rhombohedral copper iridium fluoride CuIrF6 (space group R-3), (0001)-oriented surface, from the bulk band edges
functional: ML-HSE06
VBM depth below vacuum: 8.99 eV

SrBiF5 (space group C2/c)
functional: ML-HSE06
high-frequency relative permittivity: 2.53

monoclinic titanium rhodium iridium arsenide Ti2RhIrAs2 (space group Pm), Ir vacancy, growth conditions most conducive to defect formation
functional: ML-r²SCAN with HSE06 band edges
remark: further charges may be stable
defect formation enthalpy with the Fermi energy at midgap: 1.51 eV

Ge(110)–TaPt2 interface
functional: ML-r²SCAN with HSE06 band edges
remark: this method failed a lab check
Ec − EF at the interface: 0.58 eV

CdTc on amorphous HfSiO4
functional: ML-r²SCAN
remark: a learned potential made the glass
work of separation with slabs frozen at the interface geometry: 0.41 J m-2

Ba0.5Sr0.5Zr0.5Sn0.5O3/Ba0.5Pb0.5Zr0.5Hf0.5O3 on Ba0.5Pb0.5Zr0.5Hf0.5O3(001)
functional: an ML model of a dielectric-dependent hybrid+SOC
remark: this method failed a lab check
valence band lineup (Ba0.5Sr0.5Zr0.5Sn0.5O3 measured from Ba0.5Pb0.5Zr0.5Hf0.5O3): -0.91 eV

rhombohedral aluminum indium technetium fluoride Al4In3Tc3F18 (space group R-3c)
functional: ML-r²SCAN
ΔEf: -2.84 eV per atom

amorphous HfO2 with a Ca3Au metal gate
functional: ML-r²SCAN
remark: a learned potential made the glass; this method failed a lab check
effective work function: 3.26 eV

Rh host with Y solute at T = 700 K
functional: ML-r²SCAN
Gibbs free energy of grain boundary segregation: -1.18 eV

a-Ge-Se-Ga (31 at.% Se and 19 at.% Ga, balance Ge)
functional: ML-r²SCAN
remark: a learned potential made the glass
static relative permittivity: 18.7

monoclinic AsHfNaO5 (space group C2/c)
functional: ML-DD-RSH-CAM with spin-orbit coupling
predicted bandgap: 7.30 eV

Ta(110) on LiNbO3(11−20) (lithium niobate structure)
functional: ML-r²SCAN+rVV10 with HSE06 band edges
Ec − EF at the interface: 0.77 eV